ML estimates for possibly hypothetical materials:

compound	symmetry	system	theory	remark	result
bilayer Ge2Te3	-	-	ML-r2SCAN+rVV10	this method failed a lab check	work of separation 0.309 J m-2
amorphous Ga22Ge7S71	-	-	ML-r2SCAN+D3	a learned potential made the glass	predicted band gap Eg excluding band-tail states 1.89 eV
CdTe	F-43m, No. 216	substitutional Sb impurity at the Te site	ML-hybrid DFT (HSE06)	further charges may be stable	(1+/0) defect level above the top of the valence band 0.08 eV
RhAuGe2	R-3m, No. 166	-	ML-DFT (r2SCAN)	-	modulus of rigidity 39.5 GPa
Sr6Zn3Co6BiP4	P1	-	ML-DFT (r2SCAN)	-	modulus of rigidity 31.0 GPa
YCa3Pd2	C2/m, No. 12	-	ML-r2SCAN+rVV10	-	plasma frequency ωp 2.50 eV
ScPt2Ge	P63/mmc	(10-11) surface	ML-DFT (r2SCAN)	-	WF 3.65 eV
ordered MgSe0.75S0.25	Pmn2_1, No. 31	substitutional F impurity at the Se site	ML-r2SCAN+rVV10 with HSE06 band edges	further charges may be stable	(0/1-) defect level above the top of the valence band 3.32 eV
two-layer ScAgP2S6	-	-	ML-r2SCAN+rVV10	this method failed a lab check	work of separation 0.242 J m-2
InCrSnO6	Fmmm, No. 69	at 300 K	ML-r2SCAN+U	-	κL (isotopically pure) 7.5 W/mK
SnHVO3	Cc, No. 9	-	ML-hybrid DFT (HSE06)	-	predicted band gap 2.54 eV
ZnTa2O6	P42/mnm	interstitial H, in the growth that favours it most	ML-r2SCAN with HSE06 band edges	further charges may be stable	defect formation enthalpy with the Fermi energy at midgap 0.08 eV
CuScS2	I-42d, No. 122	(100) slab	ML-r2SCAN+rVV10	-	E_vac − E_VBM 5.59 eV
two-layer TiTe5	-	-	ML-r2SCAN+rVV10	this method failed a lab check	work of separation 0.291 J m-2
KDyO2	Cmc2_1, No. 36	K self-interstitial	ML-DD-RSH-CAM	further charges may be stable; 4f levels left out	(1+/0) defect level above the top of the valence band 6.70 eV
P-3m1 MgBe2N2(0001)/Pbcn Rh2S3(001)	-	-	ML-r2SCAN+rVV10 with HSE06 band edges	-	VBO (film − the substrate) -0.10 eV
Ir4Ag3Pt	P4/mmm, No. 123	-	ML-DFT (r2SCAN)	-	predicted band gap 0.00 eV
CdFe4O7	P6_3/m, No. 176	neutral Fe monovacancy, Fe-rich	ML-r2SCAN+U	-	E_f 6.92 eV
R-3c Ni3C(01-12)/P4_2/nmc ZrO2(101)	-	-	ML-r2SCAN+rVV10 with HSE06 band edges	this method failed a lab check	electron barrier height 1.88 eV
ScB12 on InGaP2(001)	-	-	ML-DFT (r2SCAN)	-	interfacial energy γ 1.26 J m-2
Pm-3m Ba3SnO(110) on P4/nmm ThOSe(001)	-	-	ML-r2SCAN+rVV10	this method failed a lab check	work of separation 0.75 J m-2
InBS3	Cm, No. 8	-	ML-r2SCAN+rVV10	-	electron effective mass m* 0.61 m₀
Sr6PdBi	C2/m	-	ML-r2SCAN+rVV10	-	plasma frequency ωp 1.93 eV
CdS(000-1) with a HfGa3 overlayer	-	-	ML-DFT (r2SCAN)	-	interfacial energy γ 0.21 J m-2